| Formula | Symmetry | Theory | Intraband plasma frequency [eV] |
|---|---|---|---|
| tetragonal Ag1 Ru1 Zr4 | I4/mmm | ML-DFT-r2SCAN | 3.75 |